Machine-learning estimates for known or invented materials

* monoclinic TiFeAcSrO6 (P21/m): ML-PBE0 (remark: without LO-TO splitting) highest Γ-point phonon frequency 781 1/cm
* orthorhombic ordered SrPrIn0.5Ga0.5O4 (P212121): ML-HSE06 (remark: 4f levels left out) predicted band-gap energy 4.69 eV